Estimated by a model fitted to DFT

interface between Mg(0001) and TaN-ended ε-Fe2N-structured Ta₂N(101̄1); ML-r2SCAN+rVV10 (remark: this method has passed no lab check, and failed one on pairs that react); work of separation 2 J/m²
orthorhombic Zr₃AlN(001) with a tetragonal BaNb₄O₆(001) overlayer; ML-r2SCAN+rVV10; work of separation 2.1 J/m²
interface between Cu(111) and GeO₂(0001) (quartz type); ML-r2SCAN+rVV10 (remark: this method failed a lab check: a work of adhesion's change between two substrates); work of separation 0.4 J/m²
monoclinic Ga₂Se₃(010) with an orthorhombic PtO₂(110) overlayer; ML-r2SCAN+rVV10; work of separation 1.3 J/m²
orthorhombic Pb₂OClF(010) with a cubic ScSb(100) overlayer; ML-r2SCAN+rVV10 (remark: this method failed a lab check: work of separation); work of separation 0.6 J/m²
P42/mmc PtS(110) on P21/m ZrS3(001); ML-r2SCAN+rVV10; work of separation 0.5 J/m²
rhombohedral Al₄C₃(0001) with a tetragonal ZrSiS(001) overlayer; ML-r2SCAN+rVV10 (remark: this method failed a lab check: work of separation); work of separation 0.5 J/m²
cubic ScSe(100) with a face-centered cubic Au(110) overlayer; ML-r2SCAN+rVV10; work of separation 1.8 J/m²
cubic YIr₂(110) with a cubic SrPd₂(100) overlayer; ML-r2SCAN+rVV10; work of separation 2.9 J/m²
cubic Cu₃Au(110) with a tetragonal TaAs(001) overlayer; ML-r2SCAN+rVV10; work of separation 3.7 J/m²
tetragonal K₂UO₄(001) with an orthorhombic VB(010) overlayer; ML-r2SCAN+rVV10 (remark: this method failed a lab check: work of separation); work of separation 1.3 J/m²
hexagonal Cd(101̄0) with a FeB-type ZrGe(001) overlayer; ML-r2SCAN+rVV10; work of separation 1.6 J/m²
Cmcm YGe(111) on P63/mmc WSe2(0001); ML-r2SCAN+rVV10 (remark: this method failed a lab check: work of separation); work of separation 0.5 J/m²
cubic InP(110) with a cubic SnF₃(100) overlayer; ML-r2SCAN+rVV10; work of separation 0.5 J/m²
cubic LaAlO₃(110) with a cubic Mg₂Ge(110) overlayer; ML-r2SCAN+rVV10; work of separation 1.4 J/m²
cubic Tl₂PtCl₆(100) with an orthorhombic BaBr₂(100) overlayer; ML-r2SCAN+rVV10; work of separation 0.2 J/m²
tetragonal Hf₃Ge₂(111) with an orthorhombic Ru₂Si(001) overlayer; ML-r2SCAN+rVV10; work of separation 4.3 J/m²
bcc Cs(110) with a cubic LuRh₂(110) overlayer; ML-r2SCAN+rVV10; work of separation 1.1 J/m²
tetragonal SnO(001) with a tetragonal CuMnAs(100) overlayer; ML-r2SCAN+rVV10 (remark: this method failed a lab check: work of separation); work of separation 0.8 J/m²
stannite-type Ag₂ZnSnS₄(001) with a trigonal Ag₂F(011̄1) overlayer; ML-r2SCAN+rVV10 (remark: this method failed a lab check: work of separation); work of separation 0.7 J/m²
cubic Cu₃TaSe₄(110) with a cubic SrPd₂(110) overlayer; ML-r2SCAN+rVV10 (remark: this method failed a lab check: work of separation); work of separation 1.8 J/m²
scheelite-type CaZnF₄(001) with a tetragonal Hf₂Ge(101) overlayer; ML-r2SCAN+rVV10 (remark: this method failed a lab check: work of separation); work of separation 1.4 J/m²
interface between Ce(111) and rock salt-structured LiF(001); ML-r2SCAN+rVV10 (remark: this method failed a lab check: a work of adhesion's change between two substrates); work of separation 0.5 J/m²
tetragonal WSi₂(001) with a face-centered cubic Pt(100) overlayer; ML-r2SCAN+rVV10; work of separation 5.3 J/m²